## CoZn₂InN (cobalt zinc indium nitride) in No. 123
ML-r²SCAN results
bulk elastic modulus: 124 GPa

## Mg₂PtO₄ (magnesium platinum oxide) in No. 91, platinum vacancy (V_Pt) diffusion, ion charge: 2, path: the easiest
ML-r2SCAN on a learned potential's paths results
activation energy for migration: 1.98 eV

## In₀.₈₁Zn₀.₁₂Hf₀.₀₇O₁.₄₇₅ glass
ML-r²SCAN results
remark: a learned potential made the glass
static dielectric constant: 16.4

## SrVO3 on Ge(111)
ML-r2SCAN with HSE06 band edges results
remark: this method failed a lab check
electron Schottky barrier: 0.41 eV

## AgCd₂AlO₄ (silver cadmium aluminum oxide) in No. 121, hydrogen interstitial
ML-HSE06 results
remark: further charges may be stable
(0/+1) charge transition level above the VBM: 1.37 eV

## AgGa₃As₂Se₂ in No. 115
ML-r2SCAN+rVV10 results
remark: without LO-TO splitting
ω_max(Γ): 276 cm^-1

## phosphorene monolayer on a PdBi₂ electrode
ML-r2SCAN+rVV10 with HSE06 band edges results
remark: this method failed a lab check
electron Schottky barrier: 0.33 eV

## Fe₂In₁₃ intermetallic in No. 2
ML-r²SCAN results
ΔEf: 0.09 eV per atom

## Y₆Ta₇Ti₇N₄ (yttrium tantalum titanium nitride) in No. 5
ML-r²SCAN results
ρ(300 K): 155 μΩ cm

## amorphous silicon titanium oxide (Ti/(Si+Ti) = 0.03)
an ML model of a learned potential results
ρ: 2.16 g/cm^3

## β-Al₀.₅In₀.₂₅Ga₁.₂₅O₃/β-Ga₁.₂₅Al₀.₇₅O₃ heterostructure, pseudomorphic on β-Al₁.₂₅In₀.₅Ga₀.₂₅O₃(−201)
an ML model of a dielectric-dependent hybrid + SOC results
remark: this method failed a lab check
conduction band discontinuity ΔEc (positive if higher in β-Al₀.₇₅Ga₁.₂₅O₃): 0.26 eV

## CaGa₂GeSe₆ in No. 121
ML-r2SCAN+rVV10 results
shear elastic modulus: 14.2 GPa

## BiAuO₂ (bismuth gold oxide) in No. 15, fluorine substitutional on oxygen, growth conditions most conducive to defect formation
ML-r2SCAN with HSE06 band edges results
remark: further charges may be stable
defect formation energy with EF halfway between the VBM and CBM: 1.03 eV

## Ga₂O₃ (gallium oxide) in No. 12, germanium substitutional on gallium
ML-r2SCAN with HSE06 band edges results
remark: further charges may be stable
(0/+1) charge transition level above the VBM: 4.16 eV

## U2AsN2 in P-3m1
ML-r²SCAN results
estimated Eg: 0.00 eV

## LaTi3Al10Cu5Pd2 in Immm
ML-r²SCAN results
shear elastic modulus: 82 GPa